Estimates, from a fitted model

# ML-estimated Debye temperature [K]; ML-estimated highest phonon frequency [cm-1]; ML-estimated melting point [K]; ML-estimated thermal conductivity [W/(m K)]
YbIrIn2 (space group #63), 189, 192, 1471, 19.0
Ba0.8Eu0.2Ge3Pt, 250, 239, 1330, 12.3
Pr0.98Sb0.8019As0.0081Te1.21, 218, 168, 1737, 8.4
RuSb3, 269, 242, 1266, 4.72
K3N7, 285, 2127, 662, 3.15
Li8Nd7Sn10, 276, 307, 1464, 7.9
CrFe0.7Co1.3Ag, 327, 283, 1309, 18.4
CoGa5Sc, 396, 291, 1221, 41.1
Pr3Ga0.95Fe0.05N0.924O0.14, 259, 372, 1557, 10.6
LiMgP0.95As0.05, 559, 379, 1624, 6.1
AlS2, 391, 528, 1166, 4.66
Yb6Te23 (space group #225), 158, 157, 1162, 9.1
VBSn, 461, 645, 1662, 13.6
NbCu2, 381, 250, 1419, 56
Sc3TiC4, 769, 800, 2587, 19.9
BaAg2GeO3S, 243, 694, 1286, 0.87